Pd₃O₂ (palladium oxide) (I4/mmm) was studied in ML-r²SCAN+rVV10, where its R at λ = 550 nm equals 43.9 %.
Within ML-DFT-r2SCAN, NiRhP (nickel rhodium phosphide) (P4/nmm) is found to have a R at λ = 550 nm of 50.4 %.
MoRh5Pt6 (Immm) was studied in ML-DFT-r2SCAN, where its R at λ = 550 nm equals 76.6 %.
Within ML-DFT-r2SCAN, La₂SiIr₃Pd₆Ru₃ (I4̄m2) is found to have a R at λ = 550 nm of 59.6 %.
LuCu2C2 (P4/mbm) was studied in ML-DFT-r2SCAN, where its R at λ = 550 nm equals 41.1 %.
Within ML-DFT-r2SCAN, Nb4GaIn2P (P-6m2) is found to have a R at λ = 550 nm of 49.6 %.
Th3Bi7 (Cmmm) was studied in ML-r²SCAN+rVV10, where its R at λ = 550 nm equals 58.6 %.
Within ML-DFT-r2SCAN, Mg6Sc2AlHg6 (R3m) is found to have a R at λ = 550 nm of 63.1 %.
Ca₂Ni₆As₅ (calcium nickel arsenide) (I4/mmm) was studied in ML-DFT-r2SCAN, where its R at λ = 550 nm equals 45.4 %.
Within ML-DFT-r2SCAN, Ca₂Mg₅As₃N₂ (C2/m) is found to have a R at λ = 550 nm of 21.4 %.
Within ML-DFT-r2SCAN, CrOsB (chromium osmium boride) (P6̄2m) is found to have a R at λ = 550 nm of 55.9 %.
Hf2RuPtGa4 (Amm2) was studied in ML-DFT-r2SCAN, where its R at λ = 550 nm equals 49.8 %.
the Ti-Ni-Pd compound TiNi₃Pd₂ (Cmmm) was studied in ML-DFT-r2SCAN, where its R at λ = 550 nm equals 65.9 %.
the Ba-Sr-Rh-Ga compound Ba₂Sr₆RhGa (Fm3̄m) was studied in ML-DFT-r2SCAN, where its R at λ = 550 nm equals 51.1 %.
Within ML-DFT-r2SCAN, Al₁₅Co₆Si₅Ru₄ (P4/mmm) is found to have a R at λ = 550 nm of 45.6 %.
Ir₃PtB₃ (iridium platinum boride) (R3̄) was studied in ML-DFT-r2SCAN, where its R at λ = 550 nm equals 51.5 %.